Estimates, from a fitted model

Each compound, then its ML-estimated refractive index n
CsLaO<sub>6</sub>S<sub>2</sub> [Pnma, orthorhombic] 1.67
LiAuC2Ge2 3.06
HNaO<sub>5</sub>PY 1.66
KNdO<sub>2</sub> 1.87
Mg<sub>0.73</sub>Zn<sub>0.27</sub>O 1.82
CdCl<sub>12</sub>Cs<sub>4</sub>Sb<sub>2</sub> 1.83
CLi<sub>2</sub>O<sub>8</sub>SrTi<sub>2</sub> 2.02
CaHO<sub>4</sub>V 1.84
Ga<sub>2</sub>In<sub>6</sub>Se<sub>25</sub>Si<sub>6</sub>Tl<sub>2</sub> 2.65
Ca<sub>3</sub>O<sub>8</sub>Si<sub>2</sub>Sr 1.71
DySbSe<sub>4</sub> 3.34
Be<sub>2</sub>BiI<sub>4</sub>LiO<sub>14</sub> 2.00
H<sub>2</sub>O<sub>5</sub>PbSe 1.84
ClF<sub>2</sub>Rb 1.47
GaIn<sub>3</sub>O<sub>6</sub> [Cmc2<sub>1</sub>, orthorhombic] 2.02
Rb2KDyF6 1.38
Rb<sub>0.69</sub>K<sub>0.31</sub>I 1.66
CsFeSe<sub>2</sub> 2.51
FeOs<sub>2</sub>Se<sub>8</sub>V 3.70
Fe<sub>0.945</sub>Sc<sub>0.105</sub>Mn<sub>0.01</sub>Ge<sub>0.96</sub>H<sub>6</sub>O<sub>6</sub> 1.70
As<sub>12</sub>Li<sub>2</sub>MnP<sub>4</sub> 3.74
Ca<sub>0.35</sub>Sr<sub>0.33</sub>Ba<sub>0.32</sub>F<sub>1.94</sub>Cl<sub>0.06</sub> 1.48
Ba<sub>5</sub>H<sub>6</sub>LaN<sub>8</sub>P 2.10
Cs3NdS3O12 1.58